ML estimates for possibly hypothetical materials.

[ML-DFT-r2SCAN] Ba2CoNiGe2 (R-3): −ε1/ε2 at 633 nm = 0.1
[ML-DFT-r2SCAN] Sc4RhPt2Ge (C2/m): second-order elastic constant C44 = 49 GPa